Estimated by a model fitted to DFT

Within ML-r2SCAN+rVV10, Na2HgO2(001) with a Ti5Se4(100) overlayer (remark: this method failed a lab check: work of separation) is found to have a work of separation of 1 J/m².

P-6m2 MoP(10-11) on F-43m CuCl(110) was studied in ML-r2SCAN+rVV10 (remark: this method failed a lab check: work of separation), where its work of separation equals 1.4 J/m².

AlF3(11-20) with a NbGe2(10-10) overlayer was studied in ML-r2SCAN+rVV10 (remark: this method failed a lab check: work of separation), where its work of separation equals 0.9 J/m².

R-3m CsICl2(01-12) on R-3 Ba2BiSbO6(0001) was studied in ML-r2SCAN+rVV10, where its work of separation equals 0.3 J/m².

Pd(001) deposited on ZrO2(210) (polar orthorhombic hafnia type) was studied in ML-r2SCAN+rVV10 (remark: this method failed a lab check: a work of adhesion's change between two substrates), where its work of separation equals 1.4 J/m².

Within ML-r2SCAN+rVV10, SrSb2O6(10-12) with a ZrC(100) overlayer (remark: this method failed a lab check: work of separation) is found to have a work of separation of 1.6 J/m².

Within ML-r2SCAN+rVV10, Pm-3m TiIr3(100) on I41/amd YSi2(001) is found to have a work of separation of 6.7 J/m².

Li(110) deposited on Si3N4(10−10) (β-silicon nitride type) was studied in ML-r2SCAN+rVV10 (remark: this method failed its lab check), where its work of separation equals 1.8 J/m².

cubic CdSe(100) with a Ni(110) overlayer was studied in ML-r2SCAN+rVV10 (remark: this method failed a lab check: work of separation), where its work of separation equals 1.8 J/m².

Within ML-r2SCAN+rVV10, Li(110) on HfSiO4(100) (zircon structure) (remark: this method failed a lab check: a work of adhesion's change between two substrates) is found to have a work of separation of 1.2 J/m².

YB6(111) with a TiGe2(010) overlayer was studied in ML-r2SCAN+rVV10, where its work of separation equals 1.8 J/m².

Within ML-r2SCAN+rVV10, IrO2(110) with a Ta2N(0001) overlayer is found to have a work of separation of 5.3 J/m².

Ta3B2(111) with a Re(10-10) overlayer was studied in ML-r2SCAN+rVV10, where its work of separation equals 6 J/m².

Within ML-r2SCAN+rVV10, TiSe2(0001) with a Nb(100) overlayer is found to have a work of separation of 2.5 J/m².

ZrSe3(001) with a Mo2B(001) overlayer was studied in ML-r2SCAN+rVV10 (remark: this method failed a lab check: work of separation), where its work of separation equals 2.9 J/m².

Within ML-r2SCAN+rVV10, LaAsTe(101) with a ThSe(100) overlayer (remark: this method failed a lab check: work of separation) is found to have a work of separation of 0.9 J/m².